| Crystal | Functional | Remark | Mass per unit volume [g/cc] |
|---|---|---|---|
| amorphous Ta58La25Ti17 oxide | ML-r2SCAN+rVV10 | a learned potential made the glass | 6.94 |
| melt-quenched amorphous Al2O3–Y2O3–SiO2 (43.3 mol% Al2O3, 23.3 mol% Y2O3, 33.3 mol% SiO2) | ML-r2SCAN+rVV10 | a learned potential made the glass | 3.62 |